{"compound": "Sr4Zn8CoBi6Pt", "space_group": "Immm", "method": "ML-r²SCAN+rVV10", "interband contribution to ε2 at 1 eV": 18.2}
{"compound": "manganese nickel nitride (Mn3NiN)", "space_group": "No. 221", "method": "ML-r2SCAN", "interband contribution to ε2 at 1 eV": 24.2}
{"compound": "YMg2V10Cu7Si", "space_group": "Imm2", "method": "ML-r2SCAN", "interband contribution to ε2 at 1 eV": 41.4}
{"compound": "LaMgO", "space_group": "No. 42", "method": "ML-r2SCAN", "interband contribution to ε2 at 1 eV": 23.9}
{"compound": "Mg2Pt4B", "space_group": "No. 11", "method": "ML-r2SCAN", "interband contribution to ε2 at 1 eV": 34.4}
{"compound": "Na2Sc2Ge3S4", "space_group": "No. 11", "method": "ML-r2SCAN", "interband contribution to ε2 at 1 eV": 2.36}
{"compound": "Sr2InBi5", "space_group": "I4/mmm", "method": "ML-r²SCAN+rVV10", "interband contribution to ε2 at 1 eV": 48.0}
{"compound": "Hf2Ta4W6Si", "space_group": "No. 166", "method": "ML-r2SCAN", "interband contribution to ε2 at 1 eV": 44.3}
{"compound": "La5Sn2Ge", "space_group": "No. 140", "method": "ML-r2SCAN", "interband contribution to ε2 at 1 eV": 28.2}
{"compound": "SrCa20La3", "space_group": "No. 131", "method": "ML-r2SCAN", "interband contribution to ε2 at 1 eV": 28.0}
{"compound": "SrMgPt", "space_group": "No. 74", "method": "ML-r2SCAN", "interband contribution to ε2 at 1 eV": 32.9}
{"compound": "ZrTaFeTl", "space_group": "No. 99", "method": "ML-r2SCAN", "interband contribution to ε2 at 1 eV": 34.8}
{"compound": "Hf6Nb2Al3Ga", "space_group": "P1", "method": "ML-r2SCAN", "interband contribution to ε2 at 1 eV": 37.7}
{"compound": "Ca2AgIn3Ga4", "space_group": "No. 115", "method": "ML-r2SCAN", "interband contribution to ε2 at 1 eV": 23.6}
{"compound": "HfCo4In", "space_group": "No. 216", "method": "ML-r2SCAN", "interband contribution to ε2 at 1 eV": 42.3}
{"compound": "Ba2Tl4Cu2AgSe3", "space_group": "No. 25", "method": "ML-r²SCAN+rVV10", "interband contribution to ε2 at 1 eV": 6.7}
{"compound": "Ta3C2", "space_group": "No. 62", "method": "ML-r2SCAN", "interband contribution to ε2 at 1 eV": 32.7}
{"compound": "Ta6BGa2", "space_group": "No. 189", "method": "ML-r2SCAN", "interband contribution to ε2 at 1 eV": 28.3}
{"compound": "Y2NiGe", "space_group": "No. 38", "method": "ML-r2SCAN", "interband contribution to ε2 at 1 eV": 29.7}
{"compound": "Ba8Nb2Al5Zn8Mo", "space_group": "No. 156", "method": "ML-r2SCAN", "interband contribution to ε2 at 1 eV": 31.5}
{"compound": "Ca3Pt4Mg7", "space_group": "No. 12", "method": "ML-r2SCAN", "interband contribution to ε2 at 1 eV": 41.9}
{"compound": "Ni2Sc", "space_group": "No. 61", "method": "ML-r2SCAN", "interband contribution to ε2 at 1 eV": 47.0}
{"compound": "ThPtGa3", "space_group": "I4mm", "method": "ML-r2SCAN", "interband contribution to ε2 at 1 eV": 32.1}
{"compound": "La2PdNi3As4", "space_group": "No. 115", "method": "ML-r2SCAN", "interband contribution to ε2 at 1 eV": 27.7}
{"compound": "Sr2AuCr4Al3", "space_group": "No. 8", "method": "ML-r2SCAN", "interband contribution to ε2 at 1 eV": 27.0}
{"compound": "La2AlPdPt", "space_group": "No. 164", "method": "ML-r2SCAN", "interband contribution to ε2 at 1 eV": 34.6}
{"compound": "Sc4MgZnGa2", "space_group": "R-3m", "method": "ML-r2SCAN", "interband contribution to ε2 at 1 eV": 19.2}
{"compound": "Tb3Zn6Al2", "space_group": "No. 229", "method": "ML-r2SCAN", "interband contribution to ε2 at 1 eV": 41.3}
{"compound": "Sr5Pd4Au4", "space_group": "No. 87", "method": "ML-r2SCAN", "interband contribution to ε2 at 1 eV": 26.5}
{"compound": "Sr2PdAu", "space_group": "No. 38", "method": "ML-r2SCAN", "interband contribution to ε2 at 1 eV": 11.7}
{"compound": "Sc3Ru2PdSn3", "space_group": "No. 189", "method": "ML-r2SCAN", "interband contribution to ε2 at 1 eV": 19.3}
{"compound": "CaLaZn4", "space_group": "No. 191", "method": "ML-r2SCAN", "interband contribution to ε2 at 1 eV": 31.2}